Estimates, from a fitted model

Columns: ML-estimated thermal conductivity [W/(cm K)]; ML-estimated Debye temperature Θ_D [kelvin]; ML-estimated mean atomic volume [Å³]
RbBiTe2 is 0.0068 157 38
Cu0.7425Fe0.0075Ag0.2InTe2 is 0.0190 184 30
LaTe2H2CO6 is 0.0120 253 14.3
Li2ZrMoO6 is 0.0314 516 10.7
MnAsSe3 (R-3) is 0.0366 196 24
Er6MgTe2 is 0.0464 201 28
BeGeAs2 is 0.371 410 19.6
Nd2K2Zr3O10 is 0.0257 490 14.6